All values below are estimates from a machine-learned model of what the named method would give, not calculations or measurements. Some random noise has been added.

Within the ML-predicted HSE approximation, the complex binding energy (neutral defects, energy cost of separating the pair) for the Bi–Sc complex (Bi_Si–Sc_Hf) in hafnon (hafnium orthosilicate) takes the value 5.9 eV.
This section concerns Na on Ti's site next to interstitial Co in tetragonal SrTiO3 (I4/mcm), whose binding energy (positive if they attract) (between neutral defects) in ML-predicted HSE is 4.13 eV.
ML-predicted HSE predicts the pairing energy for neutral pair from neutral constituents (energy cost of separating the pair) for the Bi-F pair (Bi_O–Fᵢ) in Cu₂O (Pn3̄m) to be 0.3 eV.
Note that the ML-predicted HSE binding energy (neutral pair from neutral constituents, positive = bound) for interstitial vanadium next to interstitial Cu in rutile GeO2 is 0.2 eV.
In ML-predicted HSE, the binding energy (positive if they attract) (between neutral defects) associated with a pair made of the Co interstitial and the Ti interstitial (Co<sub>i</sub>–Ti<sub>i</sub>) in orthorhombic Si<sub>2</sub>N<sub>2</sub>O (disilicon dinitride oxide) (Cmc2<sub>1</sub>) is 2.8 eV.
Applied to C on Te's site next to Se on Te's site in zinc-blende CdTe (F-43m), ML-predicted HSE gives the E_bind (neutral defects, energy cost of separating the pair) as 0.0 eV.
Based on ML-predicted HSE, the binding energy (cost of moving the two defects far apart, all species neutral) for the 1NN complex of C at a site normally held by Mo with Nb on the Mo sublattice in 1L-MoS₂ is estimated at 0.6 eV.
At the ML-predicted HSE level, the association energy (positive if bound) for neutral defects for Sb replacing O paired with Zr at an interstitial site (Sb_O–Zr_i) in cubic indium oxide is 0.87 eV.
The ML-predicted HSE value of the Eb (positive means attraction) for neutral pair from neutral constituents for interstitial Au next to interstitial Pd in Si2N2O (Cmc21) is 3.1 eV.
For the complex formed by zinc at an interstitial site and the oxygen vacancy in magnesium monoxide (MgO), the association energy (energy released on pairing) for neutral defects expected from ML-predicted HSE is 5.1 eV.
Here the binding energy (neutral defects, energy released on pairing) for a substitutional nitrogen impurity at the oxygen site neighboring a substitutional arsenic impurity at the silicon site in hafnon (hafnium(IV) silicate) is given by ML-predicted HSE as 4.8 eV.
Applied to a Cu–Pd defect pair (Cu_i–Pd_i) in cubic boron arsenide (#216), ML-predicted HSE gives the complex binding energy (energy cost of separating the pair) for neutral pair from neutral constituents as 1.20 eV.
For As on Ga's site next to interstitial Al in zinc-blende GaP (F-43m), the ML-predicted HSE pair binding energy (energy released on pairing) for neutral defects is about 1.21 eV.
Q: What is the ML-predicted HSE complex binding energy (neutral pair from neutral constituents, positive if bound) for the Li_Zr–P_O complex in ordered Hf0.5Zr0.5O2 (Pc, an ordered alloy)? A: 5.20 eV.
Entry for the cobalt-niobium pair (CoAl–NbAl) in AlAs (aluminium arsenide): ML-predicted HSE binding energy E_b for neutral defects (positive = bound) = 1.3 eV.
For the silver-nitrogen pair (Ag_{Ge}–N_{O}) in rutile GeO₂ (P4₂/mnm, no. 136), the E_bind (> 0 is attractive) for neutral defects expected from ML-predicted HSE is 0.79 eV.
We consider interstitial H next to interstitial Li in hexagonal La2O3 (P-3m1), for which the ML-predicted HSE E_bind (neutral pair from neutral constituents, positive means attraction) is 1.08 eV.
Within ML-predicted HSE, the binding energy (neutral pair from neutral constituents, isolated defects minus complex) for N at an interstitial site paired with vanadium at an interstitial site in 2H-tungsten disulfide comes to 2.6 eV.
